Estimated by a model fitted to DFT

[estimated r2SCAN+rVV10] Pt2Te3(0001) with a Th(110) overlayer: work of separation (WoS) = 1.81 J m⁻²